Neural-network predictions for known or invented materials:

formula; symmetry; functional; formation energy with spin-orbit coupling [eV/atom]
hexagonal Sr-Ca compound Sr7Ca2; #189; ML-DFT-r2SCAN; -0.01